Estimates, from a fitted model

Table. ML-estimated band gap [electron volts].
Se$_{0.3}$Te$_{0.7}$, 0.71
Nd$_4$Ge$_3$S$_{3.6}$Te$_{8.4}$, 0.9
Mn(LaO$_2$)$_2$, 3.1
ZnGeInN3, 2.1
Cu$_{1.7}$Li$_{0.3}$ZnSnS$_4$, 1.5
B8I2O11, 5.3
Ba$_2$LaInS$_5$, 3.0
RbLaYb2SO4, 3.2
HgSi3I12Br, 2.3
NaP4BrO6 (P6/mmm), 5.0
Cs$_3$Sb$_{0.68}$Bi$_{1.32}$F$_9$, 4.4
Ge$_{0.09}$Sn$_{0.91}$Bi$_2$Te$_4$, 0.18
CsSnAsS$_4$, 2.3
FeBiSe, 0.18
Li3PbBi3S7, 0.76
Li$_4$P$_2$Mn$_2$O$_9$, 5.5
Cr4Fe2O14.25N0.75, 1.6
LaNa$_3$P$_2$S$_8$, 3.3
MoPbS4, 1.7
RbCd$_4$Ga$_5$O$_{12}$, 2.9
Rb6PdSe4, 1.5
Ti$_4$ZnCu$_3$O$_{12}$, 1.8
La$_3$Se$_2$P$_{0.2}$N$_{0.8}$O$_{11}$, 4.3
Al$_{0.16}$Ga$_{1.84}$S$_3$, 3.2